Surrogate-model predictions for possibly hypothetical materials (not simulated directly).

At the ML-HSE06+SOC level, the GaSb/In0.75Ga0.25As0.1875P0.8125 heterojunction on a (001) In0.75Ga0.25Sb substrate (remark: this method failed a lab check) shows a valence band offset ΔEv (positive if lower in the second layer) of 0.48 eV.
According to ML-HSE06+SOC, GaSb/Hg0.0625Zn0.8125Mg0.125Te on InAs(001) (remark: this method failed a lab check) has a valence band offset ΔEv (positive if lower in the second layer) of 0.76 eV.
At the ML-HSE06+SOC level, the InP/Hg0.0625Cd0.9375S heterojunction on a (001) InP substrate (remark: this method failed a lab check) shows a valence band offset ΔEv (positive if lower in the second layer) of 0.80 eV.
At the ML-HSE06+SOC level, ZnS0.125Te0.875/Si0.71875Ge0.28125 on InP(001) (remark: this method failed a lab check) shows a valence band offset ΔEv (positive if lower in the second layer) of -0.27 eV.